ML-hybrid DFT (HSE06) predicts that CaY2Se2Te2 in P2/m, monoclinic has a predicted bandgap of 1.66 eV.
ML-hybrid DFT (HSE06) gives YSiHBrF3 in P2/m, monoclinic a predicted bandgap of 3.24 eV.